Surrogate-model predictions

tetragonal Mo5Si3(110)/cubic ScNiSb(110) by ML-estimated r2SCAN+rVV10 (remark: this method failed a lab check: work of separation) -> work of separation 2.84 J m⁻²
P4/mmm PdHg(101) on Pm-3m ZrRu(100) by ML-estimated r2SCAN+rVV10 -> work of separation 3.25 J m⁻²
cubic PtP2(110)/monoclinic Al2O3(100) by ML-estimated r2SCAN+rVV10 -> work of separation 0.35 J m⁻²
monoclinic MoO2(010)/orthorhombic LaInO3(110) by ML-estimated r2SCAN+rVV10 (remark: this method failed a lab check: work of separation) -> work of separation 1.2 J m⁻²
β-W(110)/cubic LaPb3(100) by ML-estimated r2SCAN+rVV10 -> work of separation 2.79 J m⁻²
tetragonal CuAl2(211)/hexagonal Zr5Al3C(10-11) by ML-estimated r2SCAN+rVV10 -> work of separation 3.31 J m⁻²
rhombohedral Ti2O3(01-12)/monoclinic AlGa3N4(010) [wurtzite (11-20)] by ML-estimated r2SCAN+rVV10 (remark: this method failed a lab check: work of separation) -> work of separation 2.79 J m⁻²
fluorite CaF2(110)/tetragonal InGaSb2(100) [zincblende (110)] by ML-estimated r2SCAN+rVV10 -> work of separation 0.3 J m⁻²